Surrogate-model predictions

ML-estimated r²SCAN+rVV10 run on Fm-3m VN(100) on Cmmm Ta5B6(010) finished: work per unit area to separate the interface into two free surfaces = 2.5 J/m^2